Please note that all values here are machine-learned estimates of the indicated method's results, not actual calculations or measurements. Some random noise has been added.

The predicted E_b (neutral pair from neutral constituents, positive means attraction) for the (Na(Si) + Sc(i)) complex in zincblende SiGe (atomically ordered alloy), using surrogate DFT-HSE06, is about 2.8 eV.
Method: surrogate DFT-r2SCAN; property: relaxed work of adhesion; structure: the Bi (0001)/Ta-terminated Ta2AlC (0001) (211 MAX structure) junction incorporating 11.4 atoms of S per square nanometre (remark: not checked against measurements); value: about 0.1 J/m².
The table lists the surrogate DFT-r2SCAN dopant segregation energy (best interface site relative to the semiconductor interior, negative if the interface is preferred) for a single Fe interstitial placed at the TaSi2 (CrSi2 type)-on-SiGe (110) interface (remark: an idealized interface) as -2.8 eV.
We consider TiSi2 (001) (C49 structure) coated with TiN (001), with an amount of C equivalent to 1/2 ML at the boundary (remark: this method has passed no lab check, and failed one on pairs that react), for which the surrogate r²SCAN+rVV10 separation energy per unit area (after relaxation, impurity kept on the side that minimizes the energy) is 0.6 J/m².
